Predictions of a model fitted to DFT for possibly hypothetical materials.

With ML-r2SCAN+rVV10 shifted to the HSE06 gap, we obtain for NbRb₃S₄ (No. 217) an α_direct at λ = 589 nm of 0.0 per μm.

With ML-r2SCAN+U shifted to the HSE06 gap, we obtain for NiPu₂Ca₂Na₂O₁₁ (No. 2) an α_direct at λ = 589 nm of 0.1 per μm.

Calculations on CoW7(P2O7)8 (P-1) with ML-r2SCAN+U shifted to the HSE06 gap yield an α_direct at λ = 589 nm of 0.5 per μm.

With ML-r2SCAN+rVV10 shifted to the HSE06 gap, we obtain for Sr2O2S5 (P-1) an α_direct at λ = 589 nm of 0.0 per μm.

With ML-r2SCAN+rVV10 shifted to the HSE06 gap, we obtain for P10H16N6O4S (P-1) an α_direct at λ = 589 nm of 0.0 per μm.

With ML-r2SCAN+U shifted to the HSE06 gap, we obtain for CoLi₂Rb₂O₄ (No. 2) an α_direct at λ = 589 nm of 0.0 per μm.

With ML-r2SCAN shifted to the HSE06 gap, we obtain for KZnBP2O8 (C2/c) an α_direct at λ = 589 nm of 0.0 per μm.

With ML-r2SCAN shifted to the HSE06 gap, we obtain for K₃ScNb₂O₈ (No. 147) an α_direct at λ = 589 nm of 0.0 per μm.